Estimated by a model fitted to DFT

Ta (100) (Im-3m)/CoF<sub>2</sub> (100) (P4<sub>2</sub>/mnm)
functional: surrogate r2SCAN+rVV10
remark: this method failed a lab check: work of separation
work of separation (WoS): 2.4 J m-2

Pm-3m TmMg(110) on Fm-3m ZrB12(100)
functional: surrogate r2SCAN+rVV10
work of separation (WoS): 3.69 J m-2